# Predictions of a model fitted to DFT for possibly hypothetical materials

amorphous SnSiZnOx (Sn:Si:Zn = 65:21:14)
functional: ML-r2SCAN meta-GGA
remark: a learned potential made the glass
ε_s: 12.2

amorphous Sc62B38 oxynitride with 50% N
functional: ML-r2SCAN meta-GGA
remark: a learned potential made the glass
ε_s: 16.5

amorphous Ge–Sb–Te (28 at.% Ge, 35 at.% Sb and 37 at.% Te)
functional: ML-r2SCAN meta-GGA
remark: a learned potential made the glass
ε_s: 39.0

amorphous BiSiBOx (Bi:Si:B = 69:19:12)
functional: ML-r2SCAN meta-GGA
remark: a learned potential made the glass
ε_s: 20.3

amorphous TaTiZrOx (Ta:Ti:Zr = 42:41:17)
functional: ML-r2SCAN meta-GGA
remark: a learned potential made the glass
ε_s: 23.4

amorphous LaNbBOx (La:Nb:B = 49:40:11)
functional: ML-r2SCAN meta-GGA
remark: a learned potential made the glass
ε_s: 21.1

amorphous Bi–Si–Se (29 at.% Bi, 50 at.% Si and 21 at.% Se)
functional: ML-r2SCAN meta-GGA
remark: a learned potential made the glass
ε_s: 17.3

amorphous W79Zr17Si4 oxynitride with 18% N
functional: ML-r2SCAN meta-GGA
remark: a learned potential made the glass
ε_s: 14.0